Neural-network predictions for possibly hypothetical materials:

crystal  symmetry  theory  result
ZnxCd1−xSe (x = 0.625)/Al0.75Ga0.25As0.4375Sb0.5625, coherently strained to (110)-oriented InP  -  ML-HSE06 + SOC  estimated first layer's gap 1.77 eV
TaNbFeSiSe4  Cm, #8  ML-r2SCAN+rVV10  interband ε2 (2 eV) 10.1
ordered In0.875Ga0.125Sb  F-43m, #216  ML-r2SCAN+rVV10 and r2SCAN  largest longitudinal g 15 mV m/N
Ca2PdAs3  Cm, #8  ML-DFT (r2SCAN)  reflectance (450 nm) 42.6 %